1. amorphous 87TiO2–13PbO (mol%): ML-r2SCAN+rVV10 (remark: a learned potential made the glass) modulus of elasticity 103 GPa
2. amorphous 38.9Al2O3–40.3GeO2–20.8SiO2 (mol%): ML-r2SCAN+rVV10 (remark: a learned potential made the glass) modulus of elasticity 108 GPa
3. amorphous 68.1Bi2O3–31.9TiO2 (mol%): ML-r2SCAN+rVV10 (remark: a learned potential made the glass) modulus of elasticity 50.9 GPa
4. amorphous 23.5In2O3–34.6SiO2–21GeO2–21ZnO (mol%): ML-r2SCAN+rVV10 (remark: a learned potential made the glass) modulus of elasticity 85 GPa
5. a-P0.62Al0.38O1.649N0.314: ML-r2SCAN+rVV10 (remark: a learned potential made the glass) modulus of elasticity 88 GPa
6. amorphous 68ZrO2–24SrO–8SiO2 (mol%): ML-r2SCAN+rVV10 (remark: a learned potential made the glass) modulus of elasticity 103 GPa
7. amorphous As49Sn7Te44: ML-r2SCAN+rVV10 (remark: a learned potential made the glass) modulus of elasticity 22.2 GPa
8. a-H68Hf32 (2.073 g/cm3): ML-r2SCAN+rVV10 (remark: a learned potential made the glass) modulus of elasticity 139 GPa